Machine-learning estimates, not calculations

CoPt(101) on BaF2(110)
functional: ML-predicted r2SCAN+rVV10
remark: this method failed a lab check: work of separation
work of separation (WoS): 0.44 J/m^2

P42/mnm Ti2N(110) on P-3m1 Ta2C(0001)
functional: ML-predicted r2SCAN+rVV10
work of separation (WoS): 4.08 J/m^2